Estimated by a model fitted to DFT

compound & theory & remark & work of separation [J/m²] \\
\hline
Zn(0001) deposited on MgWO4(−111) (wolframite structure) & surrogate r2SCAN+rVV10 & this method failed a lab check: a work of adhesion's change between two substrates & 0.38 \\
Bi2Se3(0001) [R-3m] with a CdS(0001)B [P63mc] overlayer & surrogate r2SCAN+rVV10 & - & 0.34 \\
Cu(111) [Fm-3m] with an YGa2(10-11) [P6/mmm] overlayer & surrogate r2SCAN+rVV10 & - & 2.61 \\
Cu2HgSiTe4(110) [I-42m] with an YCu5(0001) [P6/mmm] overlayer & surrogate r2SCAN+rVV10 & this method failed a lab check: work of separation & 1.86 \\